ML-r2SCAN predicts that the AlAs(001)/NbSn$_{2}$ interface has an interfacial energy of 1.02 J m⁻². ML-r2SCAN predicts that the CdS(0001)/Nb$_{6}$C$_{5}$ interface has an interfacial energy of 0.19 J m⁻². ML-r2SCAN predicts that YAs on AlN(0001) has an interfacial energy of 1.94 J m⁻². ML-r2SCAN gives the AlGaN$_{2}$(000$\bar{1}$)/ScRu interface an interfacial energy of 0.77 J m⁻².